Formula & Symmetry & Theory & Remark & Estimated band gap [eV] \\
\hline
RaBa(O2)2 & C2/m & ML-DFT-HSE06 & - & 4.12 \\
Pd$_4$FeNb & Cmmm, No. 65 & ML-DFT-HSE06 & - & 0.00 \\
monoclinic SrCaU$_{2}$O$_{8}$ & P2/m & ML-PBE0 & - & 4.40 \\
trigonal MgSn$_{3}$Se$_{4}$O$_{2}$Cl$_{2}$ & P-3m1 & ML-DFT-HSE06 & - & 1.49 \\
L21 Ni$_{2}$MgSn & - & ML-DFT-HSE06 & - & 0.00 \\
tetragonal ordered Sr$_{0.5}$Ca$_{0.5}$O$_{2}$ & I4$_{1}$/amd & ML-DFT-HSE06 & - & 4.92 \\
CuIn2Te4 & C2/m & ML-DFT-HSE06 & - & 0.00 \\
orthorhombic MnNb$_{5}$ & Cmmm & ML-DFT-HSE06 & - & 0.00 \\
monoclinic Li$_{2}$In$_{2}$TeO$_{3}$ & C2 & ML-DFT-HSE06 & - & 1.95 \\
monoclinic Sr$_{8}$Hf$_{5}$Zn$_{12}$N$_{20}$ & C2/c & ML-DFT-HSE06 & - & 2.42 \\
rhombohedral MnRh$_{2}$Pd & R-3m & ML-DFT-HSE06 & - & 0.00 \\
cubic Ge$_{3}$P$_{4}$ & P-43m & ML-DFT-HSE06 & - & 0.66 \\
orthorhombic Cr$_{6}$H$_{10}$C$_{3}$O$_{4}$ & I2$_{1}$2$_{1}$2$_{1}$ & ML-DFT-HSE06 & - & 2.87 \\
triclinic K$_{2}$FeIn(P$_{2}$O$_{7}$)$_{2}$ & P1 & ML-DFT-HSE06 & - & 4.26 \\
trigonal CsLi$_{17}$Sn$_{18}$O$_{36}$ & P-3 & ML-DFT-HSE06 & - & 3.05 \\
tetragonal Rb$_{2}$ScCuP$_{2}$ & P-4m2 & ML-DFT-HSE06 & - & 1.91 \\
orthorhombic Th$_{3}$Se$_{2}$S & Cmmm & ML-DFT-HSE06 & - & 0.00 \\
cubic MgDy$_{2}$O$_{4}$ & Fd-3m & ML-DFT-HSE06 & 4f levels left out & 5.32 \\
hexagonal Sc$_{6}$IrPt$_{2}$O$_{14}$ & P6$_{3}$mc & ML-DFT-HSE06 & - & 1.66 \\
Ba4Ce3O10 & I4/mmm & ML-DFT-HSE06 & - & 4.19 \\
cubic Rb$_{2}$CdNiF$_{6}$ & Fm-3m & ML-DFT-HSE06 & - & 5.44 \\
orthorhombic NaZnP & Pmmm & ML-G0W0 with spin-orbit coupling & - & 1.64 \\
monoclinic SrLaMgSbO$_{6}$ & P2$_{1}$ & ML-DFT-HSE06 & - & 5.60 \\
tetragonal BiAlO$_{4}$ & P-42$_{1}$m & ML-HSE06+D3 & - & 1.40 \\
tetragonal AgTl(SeH)$_{2}$ & I4/m & ML-DFT-HSE06 & - & 1.72 \\
tetragonal CdMg$_{2}$S$_{3}$ & P4$_{2}$/mnm & ML-DFT-HSE06 & - & 3.50 \\
TlCrO4F & C2/m & ML-DFT-HSE06 & - & 3.35 \\
orthorhombic LaGdMgO$_{4}$ & Cmce & ML-DFT-HSE06 & - & 4.80 \\
tetragonal C$_{12}$H$_{36}$Cl$_{2}$Sb$_{4}$W & I-42m & ML-DFT-HSE06 & - & 2.18 \\
orthorhombic MnCd$_{3}$Co$_{4}$Br$_{16}$ & Pnnm & ML-DFT-HSE06 & - & 3.30 \\
Hf2ScTi2Ru5Mg5Al5 & C2 & ML-DFT-HSE06 & - & 0.85 \\
monoclinic Ba(N$_{3}$)Cl & P2$_{1}$/m & ML-DFT-HSE06 & - & 5.44 \\